ML estimates for materials that may not exist (not calculations).

At the ML-r²SCAN level, KSiSe3 in P-1 shows a hole mass of 1.42 m_e.
According to ML-r²SCAN, the (100) surface of CaIn2 in P2/m has a work function of 3.29 eV.
At the ML-r2SCAN+rVV10 level, ZrGaBr7 in Pc shows a hole mass of 7.6 m_e.
According to ML-r²SCAN, Ca4Yb2Ag3Sb6Rh6 in Pmmn has a shear modulus of 34.7 GPa.
At the ML-HSE level, a fluorine monovacancy in LiBF4·H2O in Pnna (remark: further charges may be stable) shows a transition level above valence band (0/-1) of 7.39 eV.
At the ML-r²SCAN level, amorphous Al52Si39Ti9 oxide (remark: a learned potential made the glass) shows a formation energy of -3.03 eV/atom.
At the ML-r²SCAN level, InZr7 in Fm-3m shows an estimated band gap of 0.00 eV.
According to ML-r²SCAN, a RhAs/CdSe (0001) Schottky junction has an interface energy of 0.83 J/m².
At the ML-r²SCAN level, MgZnSn2As4 in I-4 (temperature: 300) shows a mean lattice thermal conductivity with one isotope of each element at 300 K by the Boltzmann equation in r2SCAN of 13.2 W/(m K).
At the ML-HSE level, La4Po3TeCl4 in Pm shows an estimated band gap of 1.52 eV.
At the ML-r2SCAN+rVV10 level, RuCuZr4O4 in Pnma shows a shear modulus of 82 GPa.
According to ML-r2SCAN+rVV10, orthorhombic As2O5 (100) with a tetragonal AgAlS2 (110) overlayer (remark: this method failed a lab check) has a work of separation of 1.37 J/m².
According to ML-r2SCAN+rVV10, monolayer WSSe (Se side down) on Pd(100) has a unrelaxed work of separation of 1.32 J/m².
According to ML-r2SCAN+rVV10, a-Ti0.5As0.24Se0.26 (remark: a learned potential made the glass) has a Young's modulus of 84 GPa.
According to ML-r²SCAN, a CuAl/AlSb (110) Schottky junction has an interface energy of 1.08 J/m².
At the ML-r²SCAN level, Bi2Si3O9 in P6_3/m shows an estimated band gap of 4.36 eV.
At the ML-r²SCAN level, calcium pyroselenite (210) in Pbcn shows an ionization energy of 6.60 eV.
At the ML-r2SCAN+U level, U3Tl4O10 in C2 shows a hole mass of 24.1 m_e.
According to ML-RPBE, the (001) surface of NiAl3V4O16 in P-1 has an adsorption energy of H by RPBE of -1.96 eV.
According to ML-r²SCAN, Au2Ag2RaBaSe4 (100) in P-4 has an ionization energy of 4.89 eV.
According to ML-r²SCAN, Ir3Mg on an amorphous HfO2 substrate, interfacial oxygen 2 nm⁻² (remark: a learned potential made the glass; this method failed a lab check) has an effective work function of 4.43 eV.
According to ML-r2SCAN+U, Ni4CuO5 in Pnnm has a shear modulus of 92 GPa.
According to ML-r²SCAN, Pb6ThLa in P4/mmm has a phonon-limited resistivity at 300 K of 28.8 μΩ cm.
According to ML-r2SCAN+rVV10 with HSE06 band edges, an anti-ThCr2Si2-type La2BiO2 (101) contact on tetragonal Ag2BaGeS4 (100) (remark: this method failed a lab check) has an electron barrier of 0.57 eV.
At the ML-r2SCAN+rVV10 with HSE06 band edges level, the 1L-ZrS3/Pd (110) interface (remark: this method failed a lab check) shows an electron barrier of 0.47 eV.
At the ML-r2SCAN+rVV10 level, a neutral sulfur monovacancy in CdHgSeS in Cc (in the sulfur-rich limit) shows a formation energy of 1.85 eV.
At the ML-r²SCAN level, Ti12Zr3Sc in P4/mmm shows a formation energy of 0.09 eV/atom.
According to ML-r2SCAN+rVV10, OsSiTe (010) in P2_1/c has a surface energy of 1.58 J/m2.
According to ML-r2SCAN+rVV10, C9H11N3S2 (10-1) in P-1 has an ionization energy of 5.07 eV.
At the ML-r2SCAN+rVV10 level, orthorhombic AlInN2 (110) [wurtzite (10-10)] with a tetragonal Cu2ZnGeSe4 (001) overlayer (remark: this method failed a lab check) shows a work of separation of 1.15 J/m².
At the ML-r²SCAN level, Au6Ni7Al16 in Pbcm shows a formation energy of -0.52 eV/atom.
According to ML-r²SCAN, a-Si0.82Ti0.18O2 (remark: a learned potential made the glass) has an estimated gap with tail states of 3.85 eV.